Surrogate-model predictions

When a Pm-3m Ni3Ge (111)/Ima2 Ba2In2O5 (100) stack is calculated with ML-predicted r2SCAN+rVV10 (remark: this method failed a lab check: work of separation), the work of separation per unit area is 1.9 J m-2. When a P63/mmc V2AlC (0001)/P4/nmm TaMoN (001) stack is calculated with ML-predicted r2SCAN+rVV10, the work of separation per unit area is 3.2 J m-2. When Ce (111)/thortveitite-type Y2Si2O7 (111) is calculated with ML-predicted r2SCAN+rVV10 (remark: this method failed a lab check: a work of adhesion's change between two substrates), the interface separation energy is 1.5 J m-2. When a Fm-3m Ag (110)/C2/m NbAs2 (20-1) stack is calculated with ML-predicted r2SCAN+rVV10, the work of separation per unit area is 1.8 J m-2. We ran ML-predicted r2SCAN+rVV10 on P-3m1 MgI2(0001) on R-3m NiCl2(0001) and found that its work of separation per unit area is 0.2 J m-2. We ran ML-predicted r2SCAN+rVV10 on P6422 TaSi2(10-11) on P63mc CdBr2(0001) (remark: this method failed a lab check: work of separation) and found that its work of separation per unit area is 0.2 J m-2. When an I-43d Y2C3 (100)/Pm-3m BaZrO3 (100) stack is calculated with ML-predicted r2SCAN+rVV10 (remark: this method failed a lab check: work of separation), the work of separation per unit area is 1.7 J m-2. We ran ML-predicted r2SCAN+rVV10 on a P63/mmc Ti2AlC (0001)/R-3 In6WO12 (0001) stack (remark: this method failed a lab check: work of separation) and found that its work of separation per unit area is 4.1 J m-2.